Estimates from a network trained on simulations for known or invented materials (not first-principles results).

We ran ML-DFT (r2SCAN) on rhombohedral InTi₂C in R3m, no. 160 and found that its interband ε_2 at 0.5 eV is 30.9.
We ran ML-DFT (r2SCAN) on triclinic AgCaLi₃S₃ in P1̄, no. 2 and found that its cohesive energy per atom is 3.76 eV atom⁻¹.
When hexagonal Co₃VZr₂ in P6₃/mmc, no. 194 is calculated with ML-DFT (r2SCAN), the predicted E_g (with SOC) is 0.00 eV.
When monoclinic Zn₃MgO₄ in Cm, no. 8 is calculated with ML-DFT (r2SCAN), the maximum thickness-shear-mode (TSM) coupling coefficient k² is 19.0 %.
We ran ML-r2SCAN+rVV10 on monoclinic La₄GeAsS₂ in P2/m, no. 10 and found that its CIE L* is 59.5.
We ran ML-DFT (r2SCAN) on Ce2PdS4 in P21/m and found that its ρλ is 55.2 ×10⁻¹⁶ Ω m².
When rhombohedral TaCsO₃ in R3c, no. 161 is calculated with ML-DFT (r2SCAN), the predicted band-gap deformation potential dE_g/d ln V is -0.05 eV.
When monoclinic Y₈C₄N₃ in C2/m, no. 12 is calculated with ML-DFT (r2SCAN), the interband ε_2 at 3 eV is 5.52.
When CsRb3Al2Ag2SnTe8 in F222 is calculated with ML-r2SCAN+rVV10 and r2SCAN, the maximum thickness-shear-mode (TSM) coupling coefficient k² is 0.6 %.
We ran ML-r2SCAN+U+rVV10 on monoclinic VRa₂Br₃F₃ in P2₁/c, no. 14 and found that its ΔE to next VB (same spin) is 0.000 eV.
We ran ML-r2SCAN shifted to the HSE06 gap on triclinic Cd₂SbO₅H in P1̄, no. 2 and found that its predicted onset energy in excess of the band gap E_g is 0.488 eV.
When tetragonal Cd₅Li₂As₄ in P4̄2m, no. 111 is calculated with ML-DFT (r2SCAN), the cohesive energy per atom is 2.18 eV atom⁻¹.